Formula; Space group; System; Functional; Surface energy γ [J/m²]
BiV₃O₆; P2₁2₁2₁, no. 19; (100) surface plane; ML-DFT (r2SCAN); 0.81
Ni₈P; I4/mmm, no. 139; (101) surface plane; ML-DFT (r2SCAN); 2.25
BaLa₂In₂; P4/mbm, no. 127; (211) surface plane; ML-DFT (r2SCAN); 0.67
MnSbTe₄; C2/m, no. 12; (010) surface plane; ML-DFT (r2SCAN); 0.17